Crystal & Symmetry & Functional & Remark & Result \\
\hline
CH$_{4}$LiO$_{3}$P (11$\bar{1}$) surface & P2$_{1}$/c, No. 14 & ML-r²SCAN & - & ionisation energy 6.64 eV \\
bilayer PbBi2Te4 & - & ML-r²SCAN+rVV10 & this method failed a lab check & work of separation W$_{sep}$ 0.307 J m-2 \\